compound; symmetry; theory; remark; ω_max(Γ) [cm^-1]
Hf2Pd2AlSb (hafnium palladium aluminum antimonide); I-42d; ML-r2SCAN; without LO-TO splitting; 291